Output of a DFT surrogate for real and hypothetical materials

amorphous zinc gallium indium oxide (Ga/(Zn+Ga+In) = 0.2, In/(Zn+Ga+In) = 0.06); ML-DFT-r2SCAN (remark: a learned potential made the glass); static dielectric constant: 12
monolayer Bi2Te3 on Co(10-10); ML-r2SCAN+rVV10; unrelaxed work of separation: 2.2 J/m²
MoLuO4Cl in P-1; ML-DFT-r2SCAN; electronic permittivity by r2SCAN: 3.5
Bi0.5La0.5InO3–Sr0.5Pb0.5Zr0.75Ti0.25O3 heterointerface, strained to PbHfO3 (001); an ML model of a dielectric-dependent hybrid with spin–orbit coupling (remark: this method failed a lab check); hole barrier from the first layer into the second: -0.1 eV
a-P0.52Ge0.34As0.14; ML-r2SCAN+rVV10 (remark: a learned potential made the glass); Young's modulus: 52 GPa
BiIr2Ti2As (110) in Pm, from the bulk band edges; ML-DFT-HSE06; ionization potential: 4.3 eV
Tl2MnRb4Ge2F18 in Fd-3; ML-DFT-r2SCAN (remark: without LO-TO splitting); highest zone-center phonon frequency: 642 cm⁻¹
CoCrV3B4 in P4_2/mmc; ML-r2SCAN, quasi-harmonic to first order; mean linear thermal expansion at 300 K by r2SCAN: 6 10⁻⁶/K
GaHgTe2 in Pmn2_1; ML-r2SCAN+rVV10 (remark: without LO-TO splitting); highest zone-center phonon frequency: 225 cm⁻¹
Gd5Si3/AlGaN2 (0001) Schottky contact; ML-r2SCAN with HSE06 band edges (remark: this method failed a lab check; 4f levels left out); electron barrier: 0.7 eV
SrCsSb in P4/nmm; ML-r2SCAN+rVV10; bulk modulus: 17 GPa
BiPtBa2N in P4/mmm; ML-r2SCAN+rVV10; shear modulus: 29 GPa
La4C in P-3m1; ML-DFT-r2SCAN; plasma frequency: 2.6 eV
RbK3As2O5 in Cm, neutral K vacancy, K-rich; ML-DFT-r2SCAN; formation energy: 3.7 eV
MgBaTeS4 in P2_1/m; ML-DFT-r2SCAN; hole mass: 1.1 m_e
SrY2O4 in Pnma, N on O's site, in the growth that favours it most; ML-r2SCAN with HSE06 band edges (remark: further charges may be stable); formation energy with Fermi level in mid gap: 1.4 eV
amorphous Bi63As20Pb17 oxide; ML-r2SCAN+rVV10 (remark: a learned potential made the glass); Young's modulus: 38 GPa
Mg3IrO6 in P21/c; ML-r2SCAN, quasi-harmonic to first order; mean linear thermal expansion at 300 K by r2SCAN: 8 10⁻⁶/K
In11Ni6La5 in P4_322; ML-DFT-r2SCAN; shear modulus: 38 GPa
Nb8TaHf7 in Fm-3m; ML-DFT-r2SCAN; resistivity at 300 K: 59 μΩ cm
V2BeMgS5 in I4_122; ML-DFT-r2SCAN; mean electron effective mass: 2.8 electron masses
Zr0.7Nb0.3O1.31N0.56 gate dielectric on 4H-SiC; ML-r2SCAN with hybrid band edges (remark: a learned potential made the glass; this method failed a lab check); electron barrier: -0.7 eV
CrPt2F9 in C2; ML-r2SCAN+U (remark: without LO-TO splitting); highest zone-center phonon frequency: 630 cm⁻¹
Sc2NS in R-3m, neutral V_N, N-rich growth conditions; ML-DFT-r2SCAN; formation energy: 4.6 eV